{"compound": "Hf2ON2", "space_group": "#1", "method": "ML-r²SCAN", "electronic permittivity": 6.7}
{"compound": "Pd5PtZn4", "space_group": "P4/mmm", "method": "ML-r²SCAN", "predicted band gap [eV]": 0.0}
{"compound": "Ca3Y2In4Sb3N3", "space_group": "#115", "method": "ML-r2SCAN+rVV10", "bulk modulus [GPa]": 60}
{"compound": "β-Al1.5In0.25Ga0.25O3/β-Al0.25In0.5Ga1.25O3, pseudomorphic on β-Al1.25In0.5Ga0.25O3(−201)", "method": "an ML model of a dielectric-dependent hybrid with spin–orbit coupling", "remark": "this method failed a lab check", "hole barrier from the first layer into the second [eV]": -0.6}
{"compound": "Rb2Sr2CaBrF7", "space_group": "#5", "system": "lithium replacing strontium, in the growth that favours it most", "method": "ML-r2SCAN+rVV10 with HSE06 band edges", "remark": "further charges may be stable", "formation energy with Fermi level in mid gap [eV]": 0.5}
{"compound": "non-crystalline Ta-Al-B-O-N (cation ratio Ta:Al:B = 66:27:7, N/(N+O) = 0.2)", "method": "ML-r2SCAN+rVV10", "remark": "a learned potential made the glass", "Young's modulus [GPa]": 119}
{"compound": "NaGaGeO4", "space_group": "#82", "system": "bromine in an interstitial position", "method": "an ML model of the study of a defect (r2SCAN, against HSE06's band edges, with one trapped carrier's self-interaction removed)", "remark": "further charges may be stable", "defect's formation energy in mid-gap, under the growth that favours it [eV]": 3.1}
{"compound": "RhTe2", "space_group": "Pa-3", "method": "ML-r2SCAN+rVV10", "bulk modulus [GPa]": 109}
{"compound": "Pb4Sn2Ta2O13", "space_group": "#44", "system": "(010) face", "method": "ML-r2SCAN+U", "surface energy [J/m2]": 1.0}
{"compound": "Eu2Se2S", "space_group": "P-3m1", "method": "ML-r²SCAN", "bulk modulus [GPa]": 48}
{"compound": "Bi", "space_group": "#166", "system": "dilute Cu impurity", "method": "ML-r2SCAN+rVV10", "heat of solution from its element [eV]": 1.6}
{"compound": "La3Mg4Ga2Au7", "space_group": "#1", "method": "ML-r²SCAN", "plasma frequency [eV]": 3.2}
{"compound": "H13C7N3O13", "space_group": "#5", "system": "at 300 K", "method": "ML-r²SCAN", "isotopically pure lattice thermal conductivity [W/(m K)]": 1.4}
{"compound": "LaRh3/GaAs (110) metal-semiconductor junction", "method": "ML-r2SCAN with HSE06 band edges", "remark": "this method failed a lab check", "electron barrier [eV]": 0.7}
{"compound": "RbBaZrTaO6", "space_group": "#160", "method": "ML-r²SCAN", "predicted band gap [eV]": 3.3}
{"compound": "Fe (110) on a Co-terminated CoSi (111) substrate", "method": "ML-r2SCAN+rVV10", "remark": "this method failed a lab check", "work of separation [J/m²]": 4.1}
{"compound": "Al2O3 with an AgLu overlayer", "method": "ML-r²SCAN", "remark": "a learned potential made the glass; this method failed a lab check", "effective work function [eV]": 3.4}
{"compound": "orthorhombic LiC (112) on hexagonal PbI2 (0001) [4H polytype]", "method": "ML-r2SCAN+rVV10 with HSE06 band edges", "valence offset (film less substrate) [eV]": -0.1}
{"compound": "Y2Pt3Ru", "space_group": "#166", "method": "ML-r²SCAN", "bulk modulus [GPa]": 178}
{"compound": "β-AlIn0.5Ga0.5O3/β-AlIn0.25Ga0.75O3, pseudomorphic on β-In0.25Ga1.75O3(001)", "method": "an ML model of a dielectric-dependent hybrid with spin–orbit coupling", "remark": "this method failed a lab check", "hole barrier from the first layer into the second [eV]": 0.1}
{"compound": "R-3m Ba3P2O8(0001) on Pnma YScO3(110)", "method": "ML-r2SCAN+rVV10 with HSE06 band edges", "valence offset (film less substrate) [eV]": -1.2}
{"compound": "MgF2", "space_group": "#194", "method": "ML-r2SCAN+rVV10", "energy of formation [eV/atom]": -3.7}
{"compound": "InP/GaAsSb (Sb fraction 0.9375), pseudomorphic on AlSb(001)", "method": "ML-HSE06 with spin–orbit coupling", "remark": "this method failed a lab check", "hole barrier from the first layer into the second [eV]": -0.8}
{"compound": "Al2O3 with a Ta3In overlayer, with 7 interfacial O atoms per nm²", "method": "ML-r²SCAN", "remark": "a learned potential made the glass; this method failed a lab check", "effective work function [eV]": 4.4}